Rough figures, taken from calculations and perturbed at random

Calculations on an extra H atom between lattice sites with one B atom in place of a host C atom as its nearest neighbour in 4H-SiC with approximate HSE06 yield a neutral complex dissociation energy of 3.47 eV.
Calculations on a F_i interstitial beside Y substituting for Hf in monoclinic HfO2 with approximate HSE06 (remark: the host may rearrange around Y_Hf–F_i(-1); Y_Hf–F_i can rearrange into a lower defect; the host may rearrange around F_i(0); F_i can rearrange into a lower defect) yield a binding energy (positive if they attract) (Y_Hf(-1) + F_i(0) → Y_Hf–F_i(-1)) of 0.47 eV.
With approximate HSE06, we obtain for a complex of a single Ga atom replacing Hf and a single Ti atom replacing Hf at nearest-neighbour separation in Hf0.5Zr0.5O2 in hafnia's polar orthorhombic form, with Hf and Zr in alternate (001) planes a charge-conserving binding energy for Ga_Hf(-1) + Ti_Hf(0) → Ga_Hf–Ti_Hf(-1) of 0.09 eV.
Calculations on a Mg atom occupying an Al site paired with Zr at an Al site in wurtzite AlN with approximate HSE06 yield a pair binding energy (Mg_Al(0) + Zr_Al(+1) → Mg_Al–Zr_Al(+1)) of -0.2 eV.
Calculations on Bi on Si's site next to interstitial N in silicon with approximate HSE06 yield a pair binding energy for a Fermi level at mid-gap of 0.66 eV.
Calculations on Al replacing a Ga atom paired with Zn replacing a Ga atom in beta-Ga2O3 with approximate HSE06 yield an energy gain upon Al_Ga(0) + Zn_Ga(0) → Al_Ga–Zn_Ga(0) of -0.12 eV.
With approximate HSE06, we obtain for a vacant oxygen site beside an oxygen vacancy in θ-Al2O3 (remark: v_O–v_O(+4) has rearranged away from the named sites; v_O–v_O(+4) may not be converged) a fixed-charge binding energy (q = +4) of -1.16 eV.
With approximate HSE06, we obtain for Ca on Zr's site next to Sr on Zr's site in monoclinic ZrO2 a binding energy when E_F lies at mid-gap of -0.58 eV.
With approximate HSE06, we obtain for a nearest-neighbor pair of an extra, interstitial O atom and P replacing a Si atom in β-Si3N4 (space group P63/m) (remark: the host may rearrange around O_i(-2)) a fixed-charge binding energy (q = -1) of 2.17 eV.
Calculations on a complex of F occupying one O site and Al substituting for Y at nearest-neighbour separation in cubic Y2O3 with approximate HSE06 yield a binding energy for E_F pinned at the conduction band's bottom of 0.13 eV.
With approximate HSE06, we obtain for a nearest-neighbor pair of a vacant gallium site and lithium replacing a zinc atom in InGaZnO4 (space group P2/m) (an ordered alloy) (remark: the host may rearrange around Li_Zn–v_Ga(-1); Li_Zn–v_Ga can rearrange into a lower defect; the host may rearrange around v_Ga(0); v_Ga can rearrange into a lower defect) an energy released by the reaction Li_Zn(-1) + v_Ga(0) → Li_Zn–v_Ga(-1) of 0.72 eV.
With approximate HSE06, we obtain for one Ca atom in place of a host Ga atom next to Li occupying one Ga site in wurtzite GaN (remark: the host may rearrange around Ca_Ga–Li_Ga(+1)) a Fermi-level-dependent binding energy at the valence band's top of 1.79 eV.
With approximate HSE06, we obtain for an extra, interstitial H atom paired with a H atom at an interstitial site in α-quartz SiO2 (remark: H_i–H_i(+2) is lower with its parts further apart) a binding energy (positive if they attract) (H_i(+1) + H_i(+1) → H_i–H_i(+2)) of -0.95 eV.
Calculations on the 1NN complex of a vacant Ca site with substitutional Na on the Ca site in CaF2 (space group Fm-3m) with approximate HSE06 (remark: Na_Ca–v_Ca(-3) may not be converged) yield an energy gain upon Na_Ca(-1) + v_Ca(-2) → Na_Ca–v_Ca(-3) of -1.04 eV.